README: all listed values are machine-learned estimates of what the stated method would give and should not be cited as calculations or measurements. Some random noise has been added.

Within ML-estimated r2SCAN+rVV10, the relaxed separation work for the TiN(001)/anti-CdI2-type Ta2C(01-12) boundary decorated with F impurities at 1.0e15 cm⁻² (remark: this method has passed no lab check, and failed one on pairs that react) comes to 1.1 J/m^2.
The relaxed work of adhesion for Al-terminated 211 MAX-type Ti2AlN(0001) covered first with B at 2.0 atoms per nm² and then with Cu3Au(111) (remark: this method has passed no lab check, and failed one on pairs that react), according to ML-estimated r2SCAN+rVV10, is about 3.1 J/m^2.
As for a layer of Pt(111) on a substrate of rock salt-type LiCl(110) with 4.1e14 atoms/cm² of C sandwiched between them (remark: not checked against measurements), the work of separation after relaxation with ML-estimated DFT (r2SCAN) comes out at about 0.4 J/m^2.
The short answer is that the ML-estimated DFT (r2SCAN) relaxed film-substrate work of separation for Cd(0001) deposited over 0.64 ML of C on B-terminated aluminium diboride-type ScB2(11-21) (remark: not checked against measurements) is 0.0 J/m^2.
The table lists the ML-estimated r2SCAN+rVV10 impurity-modified work of separation for Pd(111) deposited over 9.0 atoms of B per square nanometre on Hf-terminated orthorhombic perovskite-type SrHfO3(101) (remark: this method failed a lab check: a work of adhesion's change between two substrates) as 1.3 J/m^2.
Our ML-estimated r2SCAN+rVV10 estimate of the impurity-modified work of separation for Si-terminated X1 oxyorthosilicate-type La2SiO5(010) covered first with N impurities at 2.4e14 cm⁻² and then with K(110) (remark: this method failed a lab check: a work of adhesion's change between two substrates) is about 1.1 J/m^2.
The table lists the ML-estimated DFT (r2SCAN) work of separation (relaxed separated slabs minus the joined interface, per unit area, with the impurity on its preferred side) for a layer of Cd(0001) on a substrate of B-terminated CuAl2-type Mo2B(001) with 6.5e14 S atoms per square centimetre sandwiched between them (remark: not checked against measurements) as 0.2 J/m^2.
This section concerns a film of NiAl(110) on α-MoB-type WB(110) with F impurities at 9.8e14 cm⁻² at the interface (remark: this method has passed no lab check, and failed one on pairs that react), whose impurity-modified work of separation in ML-estimated r2SCAN+rVV10 is about 0.89 J/m^2.
In the ML-estimated DFT (r2SCAN) description of NiAl(110)/Ta-terminated CuAl2-type Ta2B(001) with 13.5 atoms/nm² of O between film and substrate (remark: not checked against measurements), the relaxed work of separation is 0.8 J/m^2.
The entry for the Bi(0001)/CuAl2-type Ta2Si(101) boundary decorated with 11.4 N atoms per square nanometre (remark: this method has passed no lab check, and failed one on pairs that react) records the ML-estimated r2SCAN+rVV10 relaxed adhesion energy (work per area to split the interface, minimized over which surface keeps the impurity) as 0.3 J/m^2.
The ML-estimated DFT (r2SCAN) relaxed separation work for the Ni(111)/Pt-terminated delafossite-type PtCoO2(0001) stack with C at an areal density of 4.2 nm^-2 between the layers (remark: not checked against measurements) is about 4.4 J/m^2.
In the ML-estimated DFT (r2SCAN) description of an interface holding 1.2e15 B atoms per square centimetre between W(110) and X1 oxyorthosilicate-type La2SiO5(-101) (remark: not checked against measurements), the relaxed separation energy per unit area is 0.7 J/m^2.
If you need the relaxed work of separation (cost per unit area of detaching the film, with the impurity on the more favourable face) for In(101)/N-terminated ε-Fe2N-type Ta2N(-12-11) with H at a dose of 2.9e14 cm^-2 between film and substrate (remark: not checked against measurements), ML-estimated DFT (r2SCAN) gives 1.1 J/m^2.
The ML-estimated DFT (r2SCAN) prediction for the work of separation after relaxation of Sr(111) bonded to N-terminated ε-Fe2N-type Ta2N(-12-11) with H at 5.9 atoms per nm² in between (remark: not checked against measurements) is about 1.56 J/m^2.
Here the work of separation for TiN(001) bonded to C40-type TaSi2(10-11) with a sheet density of 2.7e14 Al atoms per cm² in between (remark: this method has passed no lab check, and failed one on pairs that react) is given by ML-estimated r2SCAN+rVV10 as 1.5 J/m^2.
The ML-estimated r2SCAN+rVV10 prediction for the interfacial work of separation (both surfaces relaxed, impurity retained by the one that binds it more strongly) of the Sn(100)/B-terminated aluminium diboride-type ScB2(0001) interface with H at 0.83 monolayer coverage (remark: this method has passed no lab check, and failed one on pairs that react) is 1.1 J/m^2.
Question: For Pt(111)/rutile-type RuO2(110) with C at an areal density of 14.0 nm^-2 between film and substrate (remark: this method has passed no lab check, and failed one on pairs that react), what is the work of separation in ML-estimated r2SCAN+rVV10? Answer: about 2.29 J/m^2.
ML-estimated DFT (r2SCAN) predicts the relaxed work of separation for WC-terminated ζ-Fe2N-type W2C(110) coated with TiN(001), with a sheet density of 2.5e14 H atoms per cm² at the boundary (remark: not checked against measurements) to be 1.8 J/m^2.
